Crystal & Space group & Case & Functional & Remark & Result \\
\hline
Na(110) deposited on LaScO$_{3}$(010) & - & - & ML-r²SCAN+rVV10 with HSE06 band edges & - & electron Schottky barrier 1.93 eV \\
Bi$_{3}$PdGe$_{2}$O$_{11}$ & Pnnn & neutral O monovacancy (VO), O-rich & ML-r²SCAN & - & defect formation enthalpy ΔH$_{f}$ 0.06 eV \\
amorphous Si67Al21Sc12 oxide & - & - & ML-r²SCAN+rVV10 & a learned potential made the glass & elastic modulus 76 GPa \\
Zn$_{7}$PdIn$_{16}$O$_{32}$ & P$\bar{4}$3m & at a temperature of 300 K & ML-r²SCAN & - & lattice thermal conductivity κ$_{l}$ in the absence of isotopic disorder 10.2 W/m·K \\
TaNiB & I4$_{1}$/amd & neutral B monovacancy (VB), B-rich & ML-r²SCAN & - & defect formation enthalpy ΔH$_{f}$ 2.73 eV \\
La$_{6}$Al$_{12}$Sn$_{3}$PdPt$_{9}$ & P3m1 & - & ML-r²SCAN & - & intraband plasma frequency 3.52 eV \\
MoCr$_{3}$Zr$_{4}$N$_{8}$ & C222 & - & ML-r²SCAN & - & shear modulus 161 GPa \\
(1 1 0) MgB$_{2}$ surface & Cmmm & - & an ML model of the study of adsorption in HSE06+D4 (starting from r²SCAN's structures) & - & H adsorption energy (HSE06+D4) -1.00 eV \\